Formula  Symmetry  System  Functional  Remark  Result
Hg0.5Mg0.5S/In0.6875Al0.25Ga0.0625As0.9375P0.0625 on GaAs0.4375Sb0.5625(110)  -  -  ML-HSE06+SOC  this method failed a lab check  conduction-band offset (In0.6875Al0.25Ga0.0625As0.9375P0.0625 minus Hg0.5Mg0.5S) 0.26 eV
ErSb/4H-SiC(000-1) contact  -  -  ML-DFT-r2SCAN  -  interfacial energy γ 1.86 J/m^2
a-Al2O3–crystalline Tc3Ni interface  -  -  ML-DFT-r2SCAN  a learned potential made the glass; this method failed a lab check  effective work function (EWF) 4.55 eV
film of HfO2(011) (Pbca) on MgNb2O6(100) (Pbcn)  -  -  ML-r2SCAN+rVV10 with HSE06 band edges  -  valence-band offset (HfO2 minus MgNb2O6) 0.67 eV
Cu2GaAlSe4  I-42m, no. 121  fluorine substituting for selenium  ML-r2SCAN with HSE06 band edges  further charges may be stable  (+1/0) CTL above the VBM 0.86 eV
TbZr2Al3FeRu5  Cmmm, no. 65  -  ML-DFT-r2SCAN  -  heat of formation -0.61 eV atom⁻¹
non-crystalline Si15Te38S47  -  -  ML-r2SCAN+rVV10  a learned potential made the glass  elastic modulus (E) 15.5 GPa
Sc2HfO5  Pnma, no. 62  -  ML-DFT-r2SCAN  without LO-TO splitting  highest phonon wavenumber at q = 0 (without LO–TO splitting) 764 cm-1
MgCdTe2  R3m  Mn on Mg's site  ML-DFT-HSE06  further charges may be stable  (0/-1) CTL above the VBM 2.32 eV
Al0.875In0.125As/Ge0.34375Si0.65625 heterojunction, coherently strained to (110)-oriented Ge  -  -  ML-HSE06+SOC  this method failed a lab check  valence-band offset (In0.125Al0.875As minus Si0.65625Ge0.34375) -0.57 eV
AlSb/GaP0.1875As0.8125 heterojunction, coherently strained to (001)-oriented InP  -  -  ML-HSE06+SOC  this method failed a lab check  valence-band offset (AlSb minus GaAs0.8125P0.1875) 0.28 eV
(123) Sr8Ga5Pd18C2 surface  Immm, no. 71  -  ML-RPBE  -  H adsorption energy (RPBE) -0.53 eV
non-crystalline Ge41Si19Sb28S12  -  -  ML-r2SCAN+D3  a learned potential made the glass  ΔEf -0.03 eV atom⁻¹
Bi6CdSnO12  R3, no. 146  -  ML-DFT-HSE06  -  estimated electronic band gap 3.62 eV
a-Mn0.8Nb0.2O2.1 deposited on SiGe3  -  -  ML-r2SCAN with hybrid band edges  a learned potential made the glass; this method failed a lab check  electron barrier height 0.65 eV
β-Ga2O3/β-Al1.25In0.5Ga0.25O3 on β-Al0.25Ga1.75O3(−201)  -  -  an ML model of a dielectric-dependent hybrid+SOC  this method failed a lab check  valence-band offset (β-Ga2O3 minus β-Al1.25In0.5Ga0.25O3) -0.13 eV
single-layer SnSe supported on Mo(100)  -  -  ML-r2SCAN+rVV10 with HSE06 band edges  this method failed a lab check  n-type barrier height 0.64 eV
non-crystalline 81.9Nb2O5·8.6Y2O3·9.5TiO2  -  -  ML-r2SCAN with HSE06's shift  a learned potential made the glass; this method failed a lab check  estimated Tauc band gap 4.18 eV
Ga0.3125In0.6875As/Ga0.75In0.25Sb heterojunction, coherently strained to (001)-oriented In0.5Al0.5As  -  -  ML-HSE06+SOC  this method failed a lab check  valence-band offset (In0.6875Ga0.3125As minus In0.25Ga0.75Sb) -0.90 eV
Ru(0001)/SrO-terminated SrTiO3(001) interface  -  -  ML-r2SCAN+rVV10  this method failed a lab check  work of separation 0.88 J/m^2
Ti7Mo2Pt2C4Se  C2/m  -  ML-DFT-r2SCAN  -  electron-phonon resistivity at 300 K 65 μΩ·cm
non-crystalline 65ZnO·21SnO2·14WO3  -  -  ML-r2SCAN+rVV10  a learned potential made the glass  elastic modulus (E) 92 GPa
Sc2SnTe  R3m  -  ML-DFT-HSE06  -  estimated electronic band gap 0.00 eV
Ru2Si/Ge(001) contact  -  -  ML-r2SCAN with HSE06 band edges  this method failed a lab check  n-type barrier height 0.62 eV
amorphous SiO2/HfO2 with an oxide layer of 75% C and 25% Al  -  -  ML-DFT-r2SCAN  a learned potential made the glass; this method failed a lab check; the HfO2 is largely crystalline  ΔVt -0.359 V
In0.75Ga0.25As0.75Sb0.25/Al0.75In0.25As heterojunction, coherently strained to (001)-oriented InP  -  -  ML-HSE06+SOC  this method failed a lab check  conduction-band offset (In0.25Al0.75As minus In0.75Ga0.25As0.75Sb0.25) 0.85 eV
MnW2Se2S4  C2221  -  ML-r2SCAN+rVV10  -  mh* 1.16 m₀
single-layer BiOBr supported on Ta(110)  -  -  ML-r2SCAN+rVV10 with HSE06 band edges  this method failed a lab check  n-type barrier height -0.63 eV
non-crystalline In16Ge35Te14Se35  -  -  ML-r2SCAN with HSE06's shift  a learned potential made the glass; this method failed a lab check  estimated Tauc band gap 0.52 eV
Cs2V2CrFe2O11  P2/c, no. 13  -  ML-r2SCAN+U  -  heat of formation -2.16 eV atom⁻¹
(001) CsZn4P3 surface  P4/mmm, no. 123  -  ML-r2SCAN+rVV10  -  surface energy 0.42 J/m^2
monolayer GaTe on Td-MoTe2  -  -  ML-r2SCAN+rVV10 with HSE06 band edges  this method failed a lab check  n-type barrier height 1.21 eV